Estimated by a model fitted to DFT

We ran ML-predicted HSE on the Y_Ga-Y_In complex in InGaZnO4 (P2/m, no. 10) (ordered alloy structure) and found that its binding energy of the complex ((Y_Ga-Y_In)^+1 formed from Y_Ga^+1 + Y_In^0, positive = bound) is 0.09 eV. We ran estimated HSE on the C_i-Si_i complex in Si-I and found that its binding energy of the complex ((C_i-Si_i)^+1 formed from C_i^0 + Si_i^+1, positive = bound) is 3.22 eV. We ran estimated HSE on the Al_Ge-Mg_Ge complex in argutite (GeO2) and found that its binding energy of the complex (Fermi level at the conduction band minimum, positive = bound) is -0.84 eV. When the Cl_O-V_O complex in sinoite (Si2N2O) is calculated with estimated HSE (remark: shallow levels aren't counted), the (+1/−1) transition level above the valence band is 4.38 eV. We ran surrogate r²SCAN on Cl migration by the vacancy mechanism in Sc2O3 (Ia-3) (bixbyite, on O's site, paired with a vacancy of O, charge +3) and found that its migration barrier is 1.83 eV. When the F_O-Mn_i complex in rock-salt MgO is calculated with estimated HSE (remark: shallow levels aren't counted), the (+5/+4) transition level above the valence band is 0.52 eV. When F on Si's site next to interstitial K in zinc-blende SiGe (F-43m) (an ordered alloy) is calculated with surrogate HSE, the binding energy of the complex (Fermi level at the valence band maximum, positive = bound) is 0.12 eV. When Cl on N's site next to interstitial Be in wurtzite AlN (P63mc) is calculated with estimated HSE (remark: shallow levels aren't counted), the (+1/0) donor level above the valence band is 4.79 eV. We ran ML-HSE on the Si_Zr-H_i complex in m-ZrO2 (remark: shallow levels aren't counted) and found that its (+1/−1) transition level below the conduction band is 1.6 eV. We ran ML-estimated HSE on the Sc_Zn-Ni_i complex in wurtzite ZnO and found that its binding energy of the complex (neutral defects, positive = bound) is 0.07 eV. We ran ML-estimated HSE on a vacancy of As next to interstitial Cr in zinc-blende GaAs (F-43m) (remark: shallow levels aren't counted) and found that its (+1/0) donor level above the valence band is 0.63 eV. We ran ML-predicted HSE on the S_O-Sr_Ga complex in β-Ga2O3 and found that its binding energy of the complex (Fermi level at the conduction band minimum, positive = bound) is -0.13 eV.